Estimated by a model fitted to DFT

Formula, Space group, System, Functional, Remark, Result
BeO, -, "Lu_Be bound to a nearest-neighbour Be vacancy with charge -1, wurtzite", ML-predicted r2SCAN, -, hopping barrier for long-range diffusion 2.51 eV
fluorite CeO2, -, N_O substitution paired with scandium substituting for cerium, estimated HSE06, -, pair binding energy at total charge +1 1.05 eV
cubic BN, -, "extra, interstitial H atom beside a Co interstitial", ML-HSE06, shallow levels aren't counted, +2/+1 level below the conduction band minimum 3.21 eV
SnO2, P42/mnm, "S migration by the interstitial mechanism, rutile, charge +4", ML-r2SCAN, -, migration barrier 1.61 eV
β-Ga2O3, C2/m, nearest-neighbor pair of F at an O site and an Ag_Ga substitution, ML-estimated HSE06, shallow levels aren't counted, transition level above valence band (+1/0) 1.01 eV
"crystalline InGaZnO4, with Ga and Zn ordered in rows", -, Ba atom occupying a Ga site next to substitutional W on the In sublattice, ML-estimated HSE06, shallow levels aren't counted, thermodynamic charge transition level (+1/0) from the valence band 2.92 eV
bulk 2H-WSe2, -, Ru_i [+2], ML-r2SCAN, -, hopping barrier for long-range diffusion 1.52 eV
θ-Al2O3, -, interstitial F atom immediately neighbouring a single In atom replacing Al, ML-predicted HSE06, -, fixed-charge binding energy for In_Al(0) + F_i(0) → In_Al–F_i(0) 0.22 eV
4H-SiC, -, Ti replacing a Si atom beside Sn substituting for Si, ML-HSE06, shallow levels aren't counted, location of ε(0/-1) above the valence band edge 3.02 eV
alpha-quartz silica, #154, interstitial vanadium complexed with interstitial Cu, ML-estimated HSE06, shallow levels aren't counted, triple donor level (+3/+2) above Ev 2.45 eV
C-type Sc2O3, -, Te at a site normally held by O as a nearest neighbour of B on the Sc sublattice, ML-estimated HSE06, shallow levels aren't counted, +6/+4 thermodynamic level (from VBM) 0.21 eV
HfO2, Pca21, "nearest-neighbor pair of an extra, interstitial K atom and Al in place of one Hf atom", ML-predicted HSE06, -, neutral complex dissociation energy 5.69 eV
Y2O3, Ia-3, "interstitial Pd atoms, q = +1, bixbyite", ML-predicted r2SCAN, -, long-range migration barrier 0.82 eV
zinc-blende GaAs, -, 1NN complex of Sc occupying one Ga site with Te on the As sublattice, surrogate HSE06, -, binding energy (positive if they attract) (Sc_Ga(0) + Te_As(+1) → Sc_Ga–Te_As(+1)) 0.09 eV
hexagonal La2O3, -, empty La lattice site as a nearest neighbour of a single Te atom replacing O, surrogate HSE06, shallow levels aren't counted, energy of the -1/-3 transition above the valence band top 2.72 eV
wurtzite GaN, -, 1NN complex of the Se-on-N substitution with La at a site normally held by Ga, surrogate HSE06, shallow levels aren't counted, transition level above valence band (+2/+1) 0 eV